Wherever a method is named below, the value is a machine-learned estimate of what it would give, not a calculation or measurement. Some random noise has been added.

The pair binding energy obtained with estimated HSE06 for a pair of adjacent defects in ZnTe comprising Mo occupying one Zn site and a single Zn vacancy (remark: all defects neutral) is about 2.39 eV.
We consider B at a site normally held by Si where Sc (hcp) meets Si(001) (remark: an idealized interface), for which the estimated r2SCAN interfacial segregation energy (energy at the preferred interface site, taking the semiconductor interior as zero) is about -0.46 eV.
Entry for the Ir(111)/YTaO4(010) (M′-fergusonite structure) interface after the addition of 7.5 B atoms per square nanometre (remark: this method failed a lab check: a work of adhesion's change between two substrates): estimated r2SCAN+rVV10 interfacial work of separation (both surfaces relaxed, impurity retained by the one that binds it more strongly) = 2.03 J/m².
Note that the estimated r2SCAN+rVV10 relaxed film-substrate work of separation for TiB(101) (FeB structure) covered first with B impurities at 7.2e14 cm⁻² and then with Cr(110) (remark: this method has passed no lab check, and failed one on pairs that react) is 4.3 J/m².
Result for a defect pair in germanium with interstitial Ti next to one Zn atom in an interstitial position, estimated HSE06 level, association energy (energy released on pairing, with all species neutral): about 0.8 eV.
